Estimates, from a fitted model

# ML-estimated indentation hardness [GPa]
SV2, 6.6
WNbTaO, 8.9
Cr$_{0.25}$Mn$_{0.75}$CoNi, 2.29
MnFe2, 5.2
DyZnGa (P6/mmm), 3.90
Hf$_{2}$Ga$_{0.63}$Sb$_{0.37}$C, 5.3
ScC$_{3}$Au$_{3}$, 3.91
ZrGe$_{2}$Sn$_{2}$C, 4.51
WTl$_{2}$, 1.88
Be$_{0.6}$Zn$_{0.4}$Se (F-43m), 3.17
Al$_{5}$Nd$_{3}$CsH$_{7}$O$_{16}$, 6.6
BiCr (P6$_{3}$/mmc), 1.95
NbZrSmHfN$_{4}$, 17.6
CuBaS (Cmc2$_{1}$), 2.43
Ta$_{5.4}$Co$_{7.6}$, 13.8
PbBi$_{2}$S$_{2}$O$_{2}$, 1.15